Machine-learning estimates for materials that may not exist (not first-principles results):

- amorphous Si60Ti20Zr20 oxide: ML-r²SCAN with HSE06's shift (remark: a learned potential made the glass; this method failed a lab check) estimated Tauc gap 4.71 eV
- amorphous Y2O3–ZrO2 (46 mol% Y2O3, 54 mol% ZrO2): ML-r²SCAN with HSE06's shift (remark: a learned potential made the glass; this method failed a lab check) estimated Tauc gap 5.28 eV
- amorphous Ge10Sb14Se76 (at.%): ML-r²SCAN with HSE06's shift (remark: a learned potential made the glass; this method failed a lab check) estimated Tauc gap 1.47 eV
- amorphous In7Ge20Si9Te64 (at.%): ML-r²SCAN with HSE06's shift (remark: a learned potential made the glass; this method failed a lab check) estimated Tauc gap 0.68 eV
- amorphous TiO2–HfO2–SiO2 (55 mol% TiO2, 28 mol% HfO2, 17 mol% SiO2): ML-r²SCAN with HSE06's shift (remark: a learned potential made the glass; this method failed a lab check) estimated Tauc gap 4.23 eV
- amorphous As49Se4S47 (at.%): ML-r²SCAN with HSE06's shift (remark: a learned potential made the glass; this method failed a lab check) estimated Tauc gap 1.78 eV
- amorphous In12Sb38Te19Se31 (at.%): ML-r²SCAN with HSE06's shift (remark: a learned potential made the glass; this method failed a lab check) estimated Tauc gap 0.67 eV
- amorphous Hf86La11N3 oxide: ML-r²SCAN with HSE06's shift (remark: a learned potential made the glass; this method failed a lab check) estimated Tauc gap 5.19 eV
- amorphous Ti38Sb6Se56 (at.%): ML-r²SCAN with HSE06's shift (remark: a learned potential made the glass; this method failed a lab check) estimated Tauc gap 1.82 eV
- amorphous TiO2–Al2O3 (92.5 mol% TiO2, 7.5 mol% Al2O3): ML-r²SCAN with HSE06's shift (remark: a learned potential made the glass; this method failed a lab check) estimated Tauc gap 4.03 eV
- amorphous La2O3–ZrO2–MgO (41.8 mol% La2O3, 48.2 mol% ZrO2, 9.9 mol% MgO): ML-r²SCAN with HSE06's shift (remark: a learned potential made the glass; this method failed a lab check) estimated Tauc gap 5.19 eV
- amorphous Hf74Ca26 oxynitride with 23% N: ML-r²SCAN with HSE06's shift (remark: a learned potential made the glass; this method failed a lab check) estimated Tauc gap 3.88 eV
- amorphous Zr61Ba23Al8Ti8 oxynitride with 32% N: ML-r²SCAN with HSE06's shift (remark: a learned potential made the glass; this method failed a lab check) estimated Tauc gap 3.39 eV
- amorphous Ta26As40Te34 (at.%): ML-r²SCAN with HSE06's shift (remark: a learned potential made the glass; this method failed a lab check) estimated Tauc gap 1.30 eV
- amorphous As4B24Se72 (at.%): ML-r²SCAN with HSE06's shift (remark: a learned potential made the glass; this method failed a lab check) estimated Tauc gap 1.91 eV
- amorphous Ga42Se35S23 (at.%): ML-r²SCAN with HSE06's shift (remark: a learned potential made the glass; this method failed a lab check) estimated Tauc gap 2.04 eV
- amorphous SiO2–ZnO (74 mol% SiO2, 26 mol% ZnO): ML-r²SCAN with HSE06's shift (remark: a learned potential made the glass; this method failed a lab check) estimated Tauc gap 4.90 eV
- amorphous Ta2O5–Ga2O3–La2O3 (81 mol% Ta2O5, 10 mol% Ga2O3, 9 mol% La2O3): ML-r²SCAN with HSE06's shift (remark: a learned potential made the glass; this method failed a lab check) estimated Tauc gap 4.75 eV
- amorphous Ge42Sb13Te23S22 (at.%): ML-r²SCAN with HSE06's shift (remark: a learned potential made the glass; this method failed a lab check) estimated Tauc gap 0.48 eV
- amorphous B2O3–MgO–SiO2–ZnO (30.7 mol% B2O3, 34 mol% MgO, 18.3 mol% SiO2, 17 mol% ZnO): ML-r²SCAN with HSE06's shift (remark: a learned potential made the glass; this method failed a lab check) estimated Tauc gap 5.55 eV
- amorphous Si11Sb12Se77 (at.%): ML-r²SCAN with HSE06's shift (remark: a learned potential made the glass; this method failed a lab check) estimated Tauc gap 1.48 eV
- amorphous Si66Cr18Sc16 oxide: ML-r²SCAN with HSE06's shift (remark: a learned potential made the glass; this method failed a lab check) estimated Tauc gap 4.55 eV
- amorphous Ge18Te59Se23 (at.%): ML-r²SCAN with HSE06's shift (remark: a learned potential made the glass; this method failed a lab check) estimated Tauc gap 0.79 eV
- amorphous Ge19Te22Se17S42 (at.%): ML-r²SCAN with HSE06's shift (remark: a learned potential made the glass; this method failed a lab check) estimated Tauc gap 1.33 eV
- amorphous Zn44W31Al25 oxide: ML-r²SCAN with HSE06's shift (remark: a learned potential made the glass; this method failed a lab check) estimated Tauc gap 4.23 eV
- amorphous Ga36Ge39S25 (at.%): ML-r²SCAN with HSE06's shift (remark: a learned potential made the glass; this method failed a lab check) estimated Tauc gap 0.85 eV
- amorphous SiO2–Ga2O3 (98 mol% SiO2, 2 mol% Ga2O3): ML-r²SCAN with HSE06's shift (remark: a learned potential made the glass; this method failed a lab check) estimated Tauc gap 7.19 eV
- amorphous P38Hf32Fe30 oxide: ML-r²SCAN with HSE06's shift (remark: a learned potential made the glass; this method failed a lab check) estimated Tauc gap 4.53 eV
- amorphous Ge23Te67S10 (at.%): ML-r²SCAN with HSE06's shift (remark: a learned potential made the glass; this method failed a lab check) estimated Tauc gap 0.65 eV
- amorphous Ta2O5–TiO2–BaO (53.8 mol% Ta2O5, 35.4 mol% TiO2, 10.8 mol% BaO): ML-r²SCAN with HSE06's shift (remark: a learned potential made the glass; this method failed a lab check) estimated Tauc gap 4.41 eV
- amorphous Al74B15Te11 oxide: ML-r²SCAN with HSE06's shift (remark: a learned potential made the glass; this method failed a lab check) estimated Tauc gap 4.65 eV
- amorphous Sc79Al11Ba10 oxynitride with 44% N: ML-r²SCAN with HSE06's shift (remark: a learned potential made the glass; this method failed a lab check) estimated Tauc gap 3.34 eV